compound & space group & method & result \\
\hline
intermetallic RuCd3Ni12 & P4/mmm, #123 & ML-r2SCAN & spin polarisation of current 39 % \\
Cu2P2O7 & C2/c, #15 & ML-r2SCAN & estimated least direct gap slope with log volume 2.08 eV \\
intermetallic ScPt4Ga & P-6m2, #187 & ML-r2SCAN & states at Fermi level 0.492 per eV per atom \\
Sr6SbAs7Pd2 & Immm, #71 & ML-r²SCAN+rVV10 & lowest plasmon 13.7 eV \\
Si3As2O9 & P31m, #157 & ML-r²SCAN+D4 & density 3.06 g/cm³ \\
intermetallic Ta4V5Y & P4/mmm, #123 & ML-r2SCAN & elastic constant (C12) 90 GPa \\
Cs2RbScCl6 (cesium rubidium scandium chloride) & Fm-3m, #225 & ML-r²SCAN+rVV10 & distance to the next valence band 0.000 eV \\
Al4Ti3N8 & R3m & ML-HSE06 & estimated least direct gap 1.69 eV \\
MgZn2CdTe4 (magnesium zinc cadmium telluride) & Fmm2, #42 & ML-r2SCAN & hole mass (along c) 0.76 m_e \\
Ni13SeS4 & Pbcn & ML-r2SCAN & reflectance (650 nm) 55.6 % \\
indium beta-alumina (InAl11O17) & - & ML-r²SCAN+rVV10 & density 3.76 g/cm³ \\
SrCa2Ti2H14 (strontium calcium titanium hydride) & I4/mmm, #139 & ML-r2SCAN & isochoric specific heat at 298 K 0.707 J/(g K) \\
Ca2IrAuO & P4mm & ML-r2SCAN & Poisson ratio 0.302 \\
C10H12Br4CuN2 & C2/c, #15 & ML-HSE06 & electronic polarisability 36.5 Å³ per formula unit \\
AlTe6Br3 & R-3c, #167 & ML-r²SCAN+rVV10 & gap slope with pressure -53 meV/GPa \\
intermetallic Sc2Mg2Au3Al & P-4m2, #115 & ML-r2SCAN & elastic constant (C44) 60.4 GPa \\